crystal & symmetry & case & method & remark & result \\
\hline
a-Sn$_{0.6}$Ti$_{0.4}$O$_{2}$/InAlAs$_{2}$ & - & - & ML-r2SCAN with hybrid band edges & a learned potential made the glass; this method failed a lab check & electron barrier -0.18 eV \\
CdS(10-10) contacted by LaS & - & - & ML-r2SCAN & - & interface energy -0.63 J/m² \\
bilayer YO(OH) & - & - & ML-r2SCAN+rVV10 & this method failed a lab check & work of separation 0.671 J/m² \\
trigonal Sc$_{2}$Ir$_{3}$O$_{10}$ & P3m1, trigonal & neutral O vacancy, O-rich limit & ML-r2SCAN & - & defect formation energy 2.37 eV \\
SrCa3Ag8 & R3m & neutral Sr vacancy, Sr-rich & ML-r2SCAN & - & defect formation energy 1.80 eV \\
a-Sr$_{2}$Y$_{2}$O$_{5}$/4H-SiC & - & - & ML-r2SCAN with hybrid band edges & a learned potential made the glass; this method failed a lab check & electron barrier -0.39 eV \\
SrCaMgZn7Te10 & F-43m & Mg vacancy, in the growth that favours it most & ML-r2SCAN+rVV10 with HSE06 band edges & further charges may be stable & formation energy with Fermi level in mid gap 0.60 eV \\
AuIn$_{2}$(111)/PtS$_{2}$ monolayer & - & - & ML-r2SCAN+rVV10 with HSE06 band edges & this method failed a lab check & electron barrier 0.81 eV \\
monoclinic ordered AgCdGaTe$_{1.5}$Se$_{1.5}$ & C2, monoclinic & - & ML-r2SCAN & - & static permittivity 11.5 \\
orthorhombic Cs$_{2}$ReO$_{3}$Cl$_{3}$ & Pnma, orthorhombic & - & ML-r2SCAN & - & static permittivity 5.93 \\
a-Al$_{0.8}$B$_{0.2}$O$_{0.6}$N$_{0.6}$/Si & - & - & ML-r2SCAN with hybrid band edges & a learned potential made the glass; this method failed a lab check & electron barrier 1.44 eV \\
tetragonal strontium iron niobate (Sr$_{2}$FeNbO$_{6}$) & P4/mmm, tetragonal & - & ML-HSE06, on the structure from r2SCAN & - & electronic permittivity 4.88 \\
Cs2NiVS4 & C2/c & - & ML-r2SCAN & - & electronic permittivity by r2SCAN 5.16 \\
MoB on 6H-SiC(0001) & - & - & ML-r2SCAN & - & interface energy 2.44 J/m² \\
a-Zn–Ge–As–Se (11 at.% Zn, 13 at.% Ge, 4 at.% As and 72 at.% Se) & - & - & ML-r2SCAN & a learned potential made the glass & static dielectric constant 9.5 \\
tetragonal gadolinium oxytelluride (Gd$_{2}$O$_{2}$Te) & I4/mmm, tetragonal & - & ML-HSE06 & without LO-TO splitting & top optical phonon 500 cm-1 \\
rhombohedral Sn$_{32}$Te$_{3}$Se$_{21}$S$_{8}$ & R3m, rhombohedral & - & ML-r2SCAN+rVV10 & - & mean linear thermal expansion at 300 K 14.4 ppm/K \\
orthorhombic Cs$_{2}$V$_{2}$O$_{6}$·H$_{2}$O & Pbcm, orthorhombic & absolute temperature 300 K & ML-r2SCAN & - & isotopically pure lattice thermal conductivity 0.74 W/(m K) \\
amorphous Ga14Te58Se28 & - & - & ML-r2SCAN+rVV10 & a learned potential made the glass & Young's modulus 21.0 GPa \\
PdH on H-terminated diamond(111) & - & - & ML-r2SCAN & - & interface energy -0.19 J/m² \\
amorphous Sc50Si19La18Ti13 oxide & - & - & ML-r2SCAN & a learned potential made the glass & estimated gap with tail states 3.58 eV \\
La4Ni3Al16 & P4/mmm & - & ML-r2SCAN & - & energy of formation -0.48 eV/atom \\
triclinic Be$_{2}$Sb$_{2}$O$_{7}$ & P-1, triclinic & (01-1) surface, from the bulk band edges & ML-HSE06 & - & ionization energy 8.99 eV \\
tetragonal Zr$_{3}$GeO$_{8}$ & I-42m, tetragonal & P substituting for Ge, at the allowed chemical potentials that minimize its formation energy & ML-r2SCAN with HSE06 band edges & further charges may be stable & formation energy with Fermi level in mid gap -0.34 eV \\